compound, space group, method, smallest principal Drude plasma energy ħω_p [eV]
Y-Ca-Au compound Y2CaAu7, P-4m2, ML-r2SCAN, 4.2
Y-Au-Al compound Y2Au2Al3, C2/m, ML-r2SCAN, 3.1
Y-Ir-Au-Ga compound Y2Ir3AuGa4, P-4m2, ML-r2SCAN, 3.0
Mg2InCl (magnesium indium chloride), Cmcm, ML-r2SCAN, 1.3
Pt-Cu compound Pt3Cu8, C2/m, ML-r2SCAN, 5.2
ZrV2C (zirconium vanadium carbide), Cmmm, ML-r2SCAN, 2.9
Zr-Pd-Al compound ZrPd6Al5, Cmmm, ML-r2SCAN, 3.6
AlNPtRh, P4mm, ML-r2SCAN, 3.7
Pd4RhI3 (palladium rhodium iodide), Pm, ML-r2SCAN, 1.0
AsTeZr2, P63/mmc, ML-r2SCAN, 2.9
AcTe2S, Cmcm, ML-r²SCAN+rVV10, 0.6
BaInSnTe2, P4/nmm, ML-r2SCAN, 0.9